Estimates, from a fitted model

Columns: ML-estimated melting point [K]; ML-estimated highest zone-centre phonon frequency [cm⁻¹]; ML-estimated Debye temperature Θ_D [kelvins]; ML-estimated mean atomic volume [Å³]; ML-estimated enthalpy of formation ΔH_f [eV/atom]
Bi3Zr5: 1879 223 198 24 -0.58
Cs0.8K0.2F: 951 191 190 25 -2.9
Au4IrTb: 1588 216 197 18.1 -0.42
Cr5Ge3: 1447 300 444 13.3 -0.12
TeCl5: 317 397 137 31 -0.58
rhombohedral BO3Sb (R-3c): 877 1237 311 13.4 -2.0
Cs2Se2O7: 650 942 172 20 -1.3
F (Cmce): 75.6 1147 153 15.3 -0.22
Ge0.13CSi0.87: 2555 905 1030 10.5 -0.32
Na2GeS3: 928 437 257 24 -1.0
BrCl5: 189 485 142 29 -0.14
P3Ir5: 1842 456 288 14.0 -0.49
P4N3Br11: 360 923 133 29 -0.43
BrF: 250 485 144 22 -0.58
CuEu3AsS7: 1352 386 258 22 -1.5
B5O12Y3: 1792 1203 765 9.9 -3.3
Ag2Lu: 1425 156 232 20 -0.29
ZrZnFe4: 1578 330 416 13.8 -0.19
VBaB18Te3S3: 2100 1233 507 13.2 -0.41
SnAlF7: 1010 729 410 12.3 -3.2
Ag3Cs3SO6F: 905 973 164 20 -1.4
CsGeS2: 936 429 154 31 -1.0
TiLa2Cl10: 770 354 206 27 -2.3
LiSnW2: 1773 421 292 15.9 0.01